Surrogate-model predictions

crystal & space group & system & method & result \\
\hline
CuAu-I ordered GaInAs$_{2}$ & - & Ni in an interstitial position paired with a C dopant on an As site, an ordered alloy & estimated HSE06 & binding energy (positive if they attract) (C_As(-1) + Ni_i(+1) → C_As–Ni_i(0)) 0.6 eV \\
α-quartz SiO$_{2}$ & No. 154 & Cr in an interstitial position paired with a Li dopant on a Si site & estimated HSE06 & binding energy (positive if they attract) (Li_Si(-3) + Cr_i(0) → Li_Si–Cr_i(-3)) 1.31 eV \\
cubic CdTe & - & Si dopant on a Cd site paired with a Ca dopant on a Cd site & ML-HSE06 & binding energy (positive if they attract) (Ca_Cd(0) + Si_Cd(+2) → Ca_Cd–Si_Cd(+2)) 0.15 eV \\
4H-SiC & - & Mn in an interstitial position paired with a Ge dopant on a Si site & estimated HSE06 & binding energy (positive if they attract) (between neutral defects) -0.01 eV \\
diamond-cubic Ge & - & substitutional Pt impurity paired with a substitutional Bi impurity & estimated HSE06 & binding energy (positive if they attract) (Bi_Ge(+1) + Pt_Ge(-1) → Bi_Ge–Pt_Ge(0)) 0.45 eV \\
monoclinic ZrO$_{2}$ & - & Sn dopant on a Zr site paired with a F dopant on an O site & ML-estimated HSE06 & binding energy (positive if they attract) (F_O(+1) + Sn_Zr(0) → F_O–Sn_Zr(+1)) 0.08 eV \\
wurtzite GaN & - & H in an interstitial position paired with N on the Ga site & ML-predicted HSE06 & binding energy (positive if they attract) (N_Ga(0) + H_i(-1) → N_Ga–H_i(-1)) 3.07 eV \\
zinc-blende GaAs & - & C in an interstitial position paired with a F dopant on an As site & estimated HSE06 & binding energy (positive if they attract) (F_As(0) + C_i(0) → F_As–C_i(0)) 2.04 eV \\
baddeleyite-type HfO$_{2}$ & - & Fe in an interstitial position paired with a C dopant on an O site & ML-predicted HSE06 & binding energy (positive if they attract) (C_O(+3) + Fe_i(+1) → C_O–Fe_i(+4)) 0.34 eV \\
cubic AlAs & - & Fe dopant on an Al site paired with a Cd dopant on an Al site & ML-HSE06 & binding energy (positive if they attract) (between neutral defects) 0.45 eV \\
bixbyite Y$_{2}$O$_{3}$ & - & Sn dopant on an Y site paired with a Si dopant on an Y site & ML-estimated HSE06 & binding energy (positive if they attract) (Si_Y(+2) + Sn_Y(+1) → Si_Y–Sn_Y(+3)) 0.14 eV \\
HfSiO4 & I41/amd & Ag on Hf's site next to Fe on Si's site & surrogate HSE06 & binding energy (positive if they attract) (Ag_Hf(-1) + Fe_Si(0) → Ag_Hf–Fe_Si(-1)) 0.94 eV \\
bixbyite In$_{2}$O$_{3}$ & - & Ta dopant on an In site paired with a S dopant on an O site & ML-estimated HSE06 & binding energy (positive if they attract) (Fermi level at the host's own trapped hole's level) -2.82 eV \\
tungstenite (WS$_{2}$) & No. 194 & Ba dopant on a W site paired with an Al dopant on a W site & surrogate HSE06 & binding energy (positive if they attract) (Al_W(-1) + Ba_W(-1) → Al_W–Ba_W(-2)) 0.99 eV \\
beta-Ga$_{2}$O$_{3}$ & - & F in an interstitial position paired with a Ga monovacancy & surrogate HSE06 & binding energy (positive if they attract) (v_Ga(-1) + F_i(-1) → v_Ga–F_i(-2)) 0.96 eV \\
diamond cubic Si & Fd-3m & Sb on Si's site next to Se on Si's site & ML-HSE06 & binding energy (positive if they attract) (Fermi level at mid-gap) 0.32 eV \\
sapphire (Al$_{2}$O$_{3}$) & - & Mg dopant on an Al site paired with an Ag dopant on an Al site & ML-estimated HSE06 & binding energy (positive if they attract) (Fermi level at the conduction band's bottom) -0.84 eV \\
MgO & Fm-3m & Li on Mg's site next to N on O's site & estimated HSE06 & binding energy (positive if they attract) (Li_Mg(0) + N_O(+4) → Li_Mg–N_O(+4)) 2.52 eV \\
zinc-blende GaP & F-43m & As on Ga's site next to Ti on Ga's site & ML-estimated HSE06 & binding energy (positive if they attract) (As_Ga(0) + Ti_Ga(-1) → As_Ga–Ti_Ga(-1)) 0.2 eV \\
c-BN & - & Fe in an interstitial position paired with a Ca dopant on a B site & surrogate HSE06 & binding energy (positive if they attract) (Ca_B(-1) + Fe_i(0) → Ca_B–Fe_i(-1)) 0.75 eV \\
β-Si$_{3}$N$_{4}$ & - & Sn dopant on a Si site paired with a Ca dopant on a Si site & ML-estimated HSE06 & binding energy (positive if they attract) (Fermi level at the conduction band's bottom) -3.06 eV \\
2H-WSe$_{2}$ & - & S dopant on a Se site paired with an Al dopant on a W site & surrogate HSE06 & binding energy (positive if they attract) (Al_W(-1) + S_Se(0) → Al_W–S_Se(-1)) 0.17 eV \\
C & Fd-3m & Co on C's site next to Ge on C's site & ML-predicted HSE06 & binding energy (positive if they attract) (Co_C(+2) + Ge_C(0) → Co_C–Ge_C(+2)) -0.13 eV \\
tetragonal TiSrO$_{3}$ & - & Sc dopant on a Ti site paired with a Ca dopant on a Sr site & estimated HSE06 & binding energy (positive if they attract) (Ca_Sr(0) + Sc_Ti(-1) + h⁺ → Ca_Sr–Sc_Ti(0)) -0.02 eV \\
w-AlN & - & H in an interstitial position paired with a Ti dopant on an Al site & estimated HSE06 & binding energy (positive if they attract) (Ti_Al(-1) + H_i(-1) → Ti_Al–H_i(-2)) 0.02 eV \\
ZrHfO$_{4}$ & No. 7 & Zn dopant on a Hf site paired with a B dopant on a Hf site, an ordered alloy & ML-HSE06 & binding energy (positive if they attract) (B_Hf(-1) + Zn_Hf(-2) → B_Hf–Zn_Hf(-3)) 0.22 eV \\
zircon (ZrSiO$_{4}$) & - & Cu in an interstitial position paired with a Zr monovacancy & surrogate HSE06 & binding energy (positive if they attract) (Fermi level at the valence band's top) 0.97 eV \\
cassiterite (SnO$_{2}$) & - & Si dopant on a Sn site paired with an In dopant on a Sn site & ML-predicted HSE06 & binding energy (positive if they attract) (Fermi level at the conduction band's bottom) 0.2 eV \\
Si$_{2}$N$_{2}$O & No. 36 & Se dopant on an O site paired with a Hf dopant on a Si site & ML-estimated HSE06 & binding energy (positive if they attract) (between neutral defects) 0.29 eV \\
InGaZnO4 & P2/m & Lu on Zn's site next to Sc on In's site, an ordered alloy & surrogate HSE06 & binding energy (positive if they attract) (Lu_Zn(+1) + Sc_In(0) → Lu_Zn–Sc_In(+1)) 0.1 eV \\
ZB InP & - & Ta dopant on an In site paired with a B dopant on an In site & ML-estimated HSE06 & binding energy (positive if they attract) (B_In(0) + Ta_In(+2) → B_In–Ta_In(+2)) 0.01 eV \\